| Compound | Space group | System | Functional | Remark | Result |
|---|---|---|---|---|---|
| P42/mnm IrO2(100) on I41/a CaZnF4(112) | - | - | ML-r²SCAN+rVV10 with HSE06 band edges | this method failed a lab check | electron barrier height 3.02 eV |
| Cu4 Li7 O18 Pd4 Sr1 | #164 | - | ML-r2SCAN | - | enthalpy of formation -1.27 eV per atom |
| Ga12 S7 Se7 | #113 | - | ML-r²SCAN and r²SCAN+rVV10 | - | high-frequency dielectric constant ε_∞ 6.44 |
| KTaxSb1−xO3 (x = 0.5)/PbZrxTi1−xO3 (x = 0.5) heterojunction, coherently strained to (001)-oriented Ba0.5Sr0.5Sn0.5Ge0.5O3 | - | - | an ML model of a dielectric-dependent hybrid + SOC | this method failed a lab check | VBO (KTa0.5Sb0.5O3 − PbZr0.5Ti0.5O3) -1.44 eV |
| film of PdZn on AlN (000-1) | - | - | ML-r²SCAN with HSE06 band edges | this method failed a lab check | electron barrier height 3.49 eV |
| amorphous 59SiO2-32ZrO2-9TiO2 (mol%) | - | - | ML-r²SCAN+rVV10 | a learned potential made the glass | tensile modulus 76 GPa |
| GaAs1−xPx (x = 0.1875)/AlxGa1−xAs (x = 0.8125) heterojunction, coherently strained to (001)-oriented InP | - | - | ML-HSE06 + SOC | this method failed a lab check | CBO (Al0.8125Ga0.1875As − GaAs0.8125P0.1875) 0.34 eV |
| film of Sc (0001) on Ta2C (01−12) | - | - | ML-r²SCAN+rVV10 | this method failed a lab check | work of separation (WoS) 3.68 J m⁻² |
| cadmium thioaluminate | #227 | Tm_Cd defect | ML-HSE06 | further charges may be stable; 4f levels left out | (+1/0) donor level above the valence band 3.27 eV |
| Pm-3m Mg3NF3(100) on F-43m ZnSe(110) | - | - | ML-r²SCAN+rVV10 with HSE06 band edges | - | VBO (Mg3NF3 − ZnSe) -1.26 eV |
| C1 O3 P1 | #161 | - | ML-HSE06 | - | predicted E_gap 5.91 eV |
| Co1 Cr1 Ge1 | #62 | (015) facet | ML-r2SCAN | - | E_vac − E_F 4.40 eV |
| KNbO3/AgTaxSb1−xO3 (x = 0.5) heterojunction, coherently strained to (001)-oriented LaAlO3 | - | - | an ML model of a dielectric-dependent hybrid + SOC | this method failed a lab check | CBO (AgTa0.5Sb0.5O3 − KNbO3) 1.31 eV |
| cubic BSb (100) with an orthorhombic BaZnOS (010) overlayer | - | - | ML-r²SCAN+rVV10 with HSE06 band edges | - | VBO (BaZnOS − BSb) -2.47 eV |
| S1 Sc8 | #28 | - | ML-PBEsol + SOC | - | ρ(300 K) 151 μΩ cm |
| AlxGa1−xAs (x = 0.375)/Si1−xGex (x = 0.5625) heterojunction, coherently strained to (001)-oriented Si0.75Ge0.25 | - | - | ML-HSE06 + SOC | this method failed a lab check | VBO (Al0.375Ga0.625As − Si0.4375Ge0.5625) -0.31 eV |
| film of PtSi on GaAs (110) | - | - | ML-r2SCAN | - | interface energy per unit area 0.78 J m⁻² |
| Cd3MgSe4 | P-43m | (100) surface | ML-r2SCAN | - | surface energy σ 0.51 J m⁻² |
| O13 Sr3 Ta4 | #4 | carriers: holes | ML-HSE06 with spin-orbit coupling where it matters, averaged at 300 K, over all directions | - | ⟨m_h*⟩ (HSE06) 5.2 m0 |
| amorphous Si0.89Sr0.11O0.756N0.756 | - | - | ML-r2SCAN | a learned potential made the glass | static dielectric constant ε_0 7.44 |
| film of Ni2In3 on diamond (001) | - | - | ML-r²SCAN with HSE06 band edges | this method failed a lab check | electron barrier height 4.44 eV |
| crystalline VWN2–amorphous Al2O3 interface | - | - | ML-r2SCAN | a learned potential made the glass; this method failed a lab check | effective work function (EWF) 3.79 eV |
| 1L GeS on a Ga (010) electrode | - | - | ML-r²SCAN+rVV10 | - | rigid work of separation 1.12 J m⁻² |
| Ba2Sr18CaSb6TeO39 | P21/c | - | ML-r2SCAN | - | orientation-averaged linear expansion coefficient α(300 K) 9.9 10⁻⁶/K |
| Ga1 K2 Mn1 Na5 Si6 | #166 | (11-20) facet | ML-r2SCAN | - | E_vac − E_F 2.37 eV |
| film of Hf (0001) on MgGa2O4 (001) | - | - | ML-r²SCAN+rVV10 with HSE06 band edges | - | electron barrier height 0.65 eV |
| Pa-3 MgSe2(100) on P42/mnm SnO2(100) | - | - | ML-r²SCAN+rVV10 with HSE06 band edges | - | VBO (MgSe2 − SnO2) 2.71 eV |
| Bi1 Ca2 O6 V1 | #36 | Si_V defect | ML-HSE06 | further charges may be stable | (0/-1) acceptor level above the valence band 0.63 eV |
| Cd2TeSe | Cm | Se on Cd's site | ML-r²SCAN+rVV10 with HSE06 band edges | further charges may be stable | (0/-1) acceptor level above the valence band 1.20 eV |
| hafnium | #194 | dilute As impurity | ML-r2SCAN | - | enthalpy of dissolution of the solute from its elemental form -0.75 eV |
| Ge1 Rh6 Sc5 | #71 | - | ML-r2SCAN | - | enthalpy of formation -1.00 eV per atom |
| CsKAuBi | Ama2 | - | ML-r²SCAN+rVV10 | - | shear modulus μ 7.0 GPa |